Estimated by a model fitted to DFT

[ML-predicted HSE06] m-ZrO2, B on the Zr sublattice and W occupying one Zr site side by side: binding energy for B_Zr(-1) + W_Zr(-1) → B_Zr–W_Zr(-2) = 0.18 eV
[ML-estimated HSE06] wurtzite GaN, first-neighbour pair formed by an interstitial Be atom and an extra H atom between lattice sites: binding energy when E_F lies at the valence band's top = -0.73 eV
[ML-estimated HSE06] θ-Al2O3, Mg on Al's site next to interstitial Cu: reaction energy gain for Mg_Al(-1) + Cu_i(+1) → Mg_Al–Cu_i(0) = 0.82 eV
[ML-HSE06] α-quartz SiO2, single Si vacancy directly beside an interstitial F atom: binding energy at E_F = the conduction band's bottom = -1.56 eV